# Output of a DFT surrogate for possibly hypothetical materials

At the ML-HSE06 + SOC level, In0.375Ga0.625P/Si0.40625Ge0.59375 on Si0.375Ge0.625(001) (remark: this method failed a lab check) shows a barrier height for holes going from the first layer to the second layer of -0.59 eV.

At the ML-r²SCAN+rVV10 level, Rb<sub>2</sub>Mo<sub>3</sub>O<sub>10</sub> (rubidium trimolybdate) (No. 15) shows an electron band mass of 13.3 m_0.

According to ML-PBEsol + SOC, Ni3Sn4 (R-3m) has a room-temperature resistivity of 7.9 micro-ohm cm.

At the ML-r²SCAN+U+rVV10 level, ZrRu<sub>2</sub>O<sub>6</sub> (No. 42) shows a predicted energy gap of 0.13 eV.

According to ML-DFT-HSE06, Lu<sub>4</sub>GaCu<sub>3</sub>MoO<sub>12</sub> (No. 2) has a predicted energy gap of 2.06 eV.

At the ML-r²SCAN+U and HSE06 level, Mn<sub>2</sub>Ge<sub>2</sub>O<sub>7</sub> (No. 12) shows a low-frequency dielectric constant of 10.5.

According to ML-DFT-r2SCAN, Ba<sub>5</sub>Y<sub>12</sub>Bi<sub>10</sub>Au<sub>18</sub> (No. 166) has a shear elastic modulus of 27.9 GPa.

According to ML-r²SCAN+U, FeGeWO<sub>6</sub> (No. 102) (remark: without LO-TO splitting) has a maximum zone-center phonon frequency (no LO-TO splitting) of 856 cm⁻¹.

At the ML-HSE06 on a learned potential's paths level, interstitial tin (Sn<sub>i</sub>) diffusion in ZnSn<sub>2</sub>SiO<sub>5</sub> (No. 2) (ion charge: 1, path: the easiest) shows a barrier height for migration of 0.46 eV.

According to ML-r²SCAN+rVV10, the (10-12) surface of HfW2O2S4 (P-3m1) has a valence band maximum below the vacuum level of 5.14 eV.

At the ML-DFT-r2SCAN level, Fr<sub>2</sub>GaF<sub>5</sub>(101) (No. 123) (from the bulk band edges) shows a valence band maximum below the vacuum level of 7.33 eV.

According to ML-DFT-HSE06, PdSi<sub>26</sub>C<sub>27</sub> (No. 216) has a predicted energy gap of 0.42 eV.